Estimates for ideal, clean interfaces

[ML-estimated r²SCAN+rVV10] orthorhombic copper diselenide (010) on top of orthorhombic nickel monosilicide (111): ideal work of separation = 1.86 J/m^2
[ML-estimated r²SCAN+rVV10] cubic strontium zirconate (110) on top of cubic indium arsenide (110): ideal work of separation = 1.22 J/m^2
[ML-estimated r²SCAN+rVV10] α-Ti₃SiC₂(101̄2) on top of hexagonal hafnium(101̄1): ideal work of separation = 4.09 J/m^2
[ML-estimated r²SCAN+rVV10] fcc copper(100) on top of orthorhombic perovskite potassium niobate (100) (remark: this method failed a lab check: work of separation): ideal work of separation = 0.43 J/m^2
[ML-estimated r²SCAN+rVV10] P63/mmc Mg(0001) on Pm-3m TaIr3(110): ideal work of separation = 3.96 J/m^2
[ML-estimated r²SCAN+rVV10] orthorhombic molybdenum digermanide (101) on top of K2NiF4-type Ba₂ZrS₄(001) (remark: this method failed a lab check: work of separation): ideal work of separation = 1.06 J/m^2
[ML-estimated r²SCAN+rVV10] gallium(010) on a V-terminated SrVO₃(001) (cubic perovskite type) substrate (remark: this method has passed no lab check, and failed one on pairs that react): ideal work of separation = 0.9 J/m^2
[ML-estimated r²SCAN+rVV10] ε-Ni₃N(0001) on top of cubic YbHg(111): ideal work of separation = 2.91 J/m^2
[ML-estimated r²SCAN+rVV10] tetragonal Y₂BiO₂(101) on top of trigonal titanium disulfide (0001) (remark: this method failed a lab check: work of separation): ideal work of separation = 1.14 J/m^2
[ML-estimated r²SCAN+rVV10] CsCl-type ErMg(110) on top of hexagonal magnesium(101̄0): ideal work of separation = 1.77 J/m^2
[ML-estimated r²SCAN+rVV10] tetragonal PdHg(110) on top of B2 LiTl(111): ideal work of separation = 1.53 J/m^2
[ML-estimated r²SCAN+rVV10] Pnma GdScO3(001) on Fd-3m ZnAl2O4(110): ideal work of separation = 3.04 J/m^2
[ML-estimated r²SCAN+rVV10] cubic HfW₂(111) on top of Cu3Au-type VIr₃(111): ideal work of separation = 5.95 J/m^2
[ML-estimated r²SCAN+rVV10] P-6m2 WN(0001) on P41212 SiO2(101) (remark: this method failed a lab check: work of separation): ideal work of separation = 2.79 J/m^2
[ML-estimated r²SCAN+rVV10] Pm-3m YMg(100) on Pmmn RuB2(110): ideal work of separation = 3.36 J/m^2
[ML-estimated r²SCAN+rVV10] tetragonal diplatinum silicide (112) on top of hexagonal indium nitride (112̄0) (remark: this method failed a lab check: work of separation): ideal work of separation = 2.07 J/m^2
[ML-estimated r²SCAN+rVV10] cubic lead selenide (110) on top of cubic HfPdSn(100): ideal work of separation = 1.41 J/m^2
[ML-estimated r²SCAN+rVV10] orthorhombic copper monotelluride (001) on top of orthorhombic strontium zinc oxide (001) (remark: this method failed a lab check: work of separation): ideal work of separation = 0.46 J/m^2
[ML-estimated r²SCAN+rVV10] rhombohedral SrSn₂As₂(0001) on top of chalcopyrite CaGeN₂(110) (remark: this method failed a lab check: work of separation): ideal work of separation = 0.59 J/m^2
[ML-estimated r²SCAN+rVV10] L12 PaIr₃(111) on top of orthorhombic titanium digermanide (001): ideal work of separation = 3.86 J/m^2
[ML-estimated r²SCAN+rVV10] NaCl-type lithium iodide (110) on top of 1:2 ordered perovskite barium magnesium niobate (112̄0): ideal work of separation = 0.99 J/m^2
[ML-estimated r²SCAN+rVV10] hexagonal Ru₇B₃(101̄0) on top of 413 MAX phase AlTi₄N₃(0001): ideal work of separation = 5.83 J/m^2
[ML-estimated r²SCAN+rVV10] tetragonal titanium hydride (112) on top of tetragonal NbRu(101): ideal work of separation = 4.01 J/m^2
[ML-estimated r²SCAN+rVV10] cubic TbHg(100) on top of cubic barium fluoride (111) (remark: this method failed a lab check: work of separation): ideal work of separation = 0.74 J/m^2
[ML-estimated r²SCAN+rVV10] lanthanum(001) on a Ga-terminated Ti₂GaC(0001) (211 MAX type) substrate (remark: this method has passed no lab check, and failed one on pairs that react): ideal work of separation = 2.42 J/m^2
[ML-estimated r²SCAN+rVV10] γ-Ni(100) on top of A15 tungsten(100): ideal work of separation = 5.74 J/m^2
[ML-estimated r²SCAN+rVV10] rhombohedral molybdenum diboride (101̄4) on top of cubic VFeSb(110) (remark: this method failed a lab check: work of separation): ideal work of separation = 3.66 J/m^2
[ML-estimated r²SCAN+rVV10] Pm-3m Cu3Au(111) on Fd-3m Fe3O4(111): ideal work of separation = 2.36 J/m^2
[ML-estimated r²SCAN+rVV10] Fd-3m LaPt2(110) on Cmcm ScSi(111): ideal work of separation = 2.65 J/m^2
[ML-estimated r²SCAN+rVV10] Ir(001) on LaGaO3(010) (orthorhombic perovskite structure) (remark: this method failed a lab check: a work of adhesion's change between two substrates): ideal work of separation = 2.26 J/m^2
[ML-estimated r²SCAN+rVV10] tetragonal Nb₂₁S₈(100) on top of tetragonal tungsten disilicide (001): ideal work of separation = 4.02 J/m^2
[ML-estimated r²SCAN+rVV10] orthorhombic rubidium trisulfide (110) on top of orthorhombic copper zinc silicon sulfide (010): ideal work of separation = 0.47 J/m^2